Estimates for ideal, clean interfaces

zircon-type GdVO4(100) covered by zircon-type TbVO4(100) | ML-predicted r²SCAN+rVV10 | work of separation: 1.6 J/m^2
interface between Mg(0001) and YB2(10−11) | ML-predicted r²SCAN+rVV10 (remark: this method has passed no lab check, and failed one on pairs that react) | work of separation: 1.64 J/m^2
pyrite-type PdAs2(111) covered by cubic CoGa(110) | ML-predicted r²SCAN+rVV10 | work of separation: 2.2 J/m^2
cubic RbGeI3(100) covered by orthorhombic Sr2Ta2O7(010) | ML-predicted r²SCAN+rVV10 | work of separation: 0.34 J/m^2